Learned estimates of DFT results for known or invented materials:

Task: estimate the ML-r2SCAN+rVV10 result for a cubic Ba2MgWO6(100)/orthorhombic RuAs2(010) junction (remark: this method failed a lab check).
Answer: interface separation energy 0.74 J/m2